These calculated values have been blurred a little, so none is exact

Within approximate HSE06, a complex of the oxygen vacancy and a vacant oxygen site in monoclinic HfO2 is found to have a binding energy (positive if they attract) (v_O(0) + v_O(+1) → v_O–v_O(+1)) of 0.07 eV.
Within approximate HSE06, the first-neighbour pair formed by the O_i defect and the F interstitial in 4H-SiC is found to have a E_B (neutral) of 2.21 eV.